Estimates, from a fitted model

For each compound: ML-estimated bulk modulus [GPa]; ML-estimated atomic volume [Å³]; ML-estimated room-temperature thermal conductivity [W/(m K)]
NaBPt2O3F2, 80 12.7 3.71
Ni136Cs24, 93 15.3 24.1
CuCs3Br5, 12.7 39 0.61
BaZnGe2O6, 81 14.1 2.23
Hf3Ca3Al2O12, 167 11.7 4.64
CO1.96S0.04, 7.4 14.6 4.87
Ge0.9Sn0.1S, 34.1 22 1.07
Ag2TiGd2S6, 70 21 0.69